Values estimated by a neural network for possibly hypothetical materials (not simulated directly)

C2/m MgMoO4(110) grown on Pm-3m BaSnO3(100), coincidence cell 4; ML-r2SCAN+rVV10 (remark: this method failed a lab check); work per unit area to separate the interface into two free surfaces 1.00 J m⁻²
Fm-3m HfB12(100) on P-4m2 AlInAs2(100) [zincblende (110)]; ML-r2SCAN+rVV10 (remark: this method failed a lab check); work per unit area to separate the interface into two free surfaces 1.70 J m⁻²
P-3m1 HfTe2(0001) grown on C2/c BiVO4(11-1), coincidence cell 3; ML-r2SCAN+rVV10 (remark: this method failed a lab check); work per unit area to separate the interface into two free surfaces 0.27 J m⁻²
F-43m BAs(111)B grown on I4/mmm Ba2HfS4(110); ML-r2SCAN+rVV10 (remark: this method failed a lab check); work per unit area to separate the interface into two free surfaces 1.00 J m⁻²